ML-RPBE predicts that VAsIrPd₈ (0001) (R3̄m) has an O adsorption energy (RPBE) of 1.39 eV.
ML-DFT (r2SCAN) predicts that ScMn₂Ga₅ (001) (I4/mmm) has a r²SCAN ΔE_ads(Cl) of -1.79 eV.
ML-RPBE predicts that the (101) surface of LaRhSn (Pnma) has an O adsorption energy (RPBE) of -1.30 eV.
ML-RPBE predicts that Hg₃Ta₁₃N₁₂ (0001) (P6̄m2) has an O adsorption energy (RPBE) of 1.60 eV.
an ML model of the study of adsorption in HSE06+D4 (starting from r2SCAN's structures) predicts that La₃InBiC₂₅ (011) (Pmmm) has an E_ads(S) from HSE06+D4 of -1.47 eV.
an ML model of the study of adsorption in HSE06+D4 (starting from r2SCAN's structures) predicts that the (01-11) surface of B2O3 (P3121) has a NH₃ adsorption energy (HSE06+D4) of -1.27 eV.
an ML model of the study of adsorption in HSE06+D4 (starting from r2SCAN's structures) predicts that K₂Ag₂ThS₄ (113) (C2/m) has an OH adsorption energy (HSE06+D4) of 0.50 eV.
ML-RPBE gives TaRh₂ (001) (Pnma) an O adsorption energy (RPBE) of -0.99 eV.
ML-RPBE gives MgBeSeS (112) (P4̄m2) a *OH adsorption energy ΔE from RPBE of 0.73 eV.
an ML model of the study of adsorption in HSE06 (starting from r2SCAN's structures) gives MgTi₃ (111) (Pm3̄m) an E_ads of OH (HSE06) of -2.45 eV.
ML-RPBE gives ZrNi₂Rh (130) (Cmcm) an O adsorption energy (RPBE) of -1.03 eV.
ML-RPBE gives the (0001) surface of iron(II,III) oxide (Fe₃O₄) (R3̄) a N adsorption energy (RPBE) of 1.73 eV.